Surrogate-model predictions

Within ML-estimated r²SCAN+rVV10, CoAl(110) on a TiAl-terminated Ti3AlN(111) substrate (remark: this method has passed no lab check, and failed one on pairs that react) is found to have an interface separation energy of 4.22 J/m^2. Within ML-estimated r²SCAN+rVV10, tetragonal HfSiS(001) covered by tetragonal Nb3Si(100) is found to have a work of separation per unit area of 2 J/m^2. ferroelectric orthorhombic HfO2(100) covered by cubic LaTe(100) was studied in ML-estimated r²SCAN+rVV10 (remark: this method failed a lab check: work of separation), where its work of separation per unit area equals 0.99 J/m^2. Within ML-estimated r²SCAN+rVV10, hexagonal LaSeF(10-12) covered by cubic CoGa(110) (remark: this method failed a lab check: work of separation) is found to have a work of separation per unit area of 1.15 J/m^2. Within ML-estimated r²SCAN+rVV10, orthorhombic LaInO3(110) covered by hexagonal MoN(11-20) (remark: this method failed a lab check: work of separation) is found to have a work of separation per unit area of 2.76 J/m^2. monoclinic NbSb2(10-1) covered by tetragonal TaO2(110) was studied in ML-estimated r²SCAN+rVV10, where its work of separation per unit area equals 0.93 J/m^2. Within ML-estimated r²SCAN+rVV10, L-Mg2NF(101) covered by orthorhombic Cr3C2(001) (remark: this method failed a lab check: work of separation) is found to have a work of separation per unit area of 1.83 J/m^2. Pbcn W2C(010) on P63/mmc Ru(10-11) was studied in ML-estimated r²SCAN+rVV10, where its work of separation per unit area equals 5.55 J/m^2. Within ML-estimated r²SCAN+rVV10, hexagonal ZnO(10-10) covered by hexagonal Nb4AlC3(0001) (remark: this method failed a lab check: work of separation) is found to have a work of separation per unit area of 3.01 J/m^2. Within ML-estimated r²SCAN+rVV10, fcc Co(100) covered by tetragonal WB(112) is found to have a work of separation per unit area of 4.84 J/m^2. cubic Ge(110) covered by bcc Ta(111) was studied in ML-estimated r²SCAN+rVV10 (remark: this method failed a lab check: work of separation), where its work of separation per unit area equals 3.92 J/m^2. Within ML-estimated r²SCAN+rVV10, hexagonal ZrB2(11-20) covered by hcp Os(0001) is found to have a work of separation per unit area of 4.7 J/m^2.